Calculated results with some random noise added

## Hf1 O2 (space group Pca2₁, No. 29), oxygen-site nitrogen adjacent to hafnium-site scandium
approximate HSE06 results
E_CBM - E(0/2-): 3.53 eV